MgCoIn11 [C2/m] / ML-r²SCAN / product of resistivity and mean free path: 18.3 ×10⁻¹⁶ Ω m²
La2Y2Fe12Ge2C [P-3m1] / ML-r²SCAN / product of resistivity and mean free path: 32.6 ×10⁻¹⁶ Ω m²
PdAg2Au [I4/mmm] / ML-r²SCAN / product of resistivity and mean free path: 10.8 ×10⁻¹⁶ Ω m²
Al3Zn3Au4 [P21] / ML-r²SCAN / product of resistivity and mean free path: 15.8 ×10⁻¹⁶ Ω m²
Sr2Ir3Bi [R-3m] / ML-r²SCAN / product of resistivity and mean free path: 20.6 ×10⁻¹⁶ Ω m²
Zr4FePd [I422] / ML-r²SCAN / product of resistivity and mean free path: 19.8 ×10⁻¹⁶ Ω m²
Hf2Mn4Ga15C16 [P63/mmc] / ML-r²SCAN / product of resistivity and mean free path: 58.1 ×10⁻¹⁶ Ω m²
ZrRh3Ge2 [P63/mmc] / ML-r²SCAN / product of resistivity and mean free path: 20.3 ×10⁻¹⁶ Ω m²